At the ML-r²SCAN level, the (101) surface of UFe2Ge2 (I4/mmm) shows a surface energy of 1.57 J/m2.